Compound, Space group, Functional, ΔH_f [eV per atom]
orthorhombic Ag₄PoRh₂Au₂Se, No. 38, ML-r2SCAN, -0.02